Neural-network predictions:

Zr3Pd7 (space group C2/m)
functional: ML-r²SCAN
interband ε_2 at 3 eV: 21.7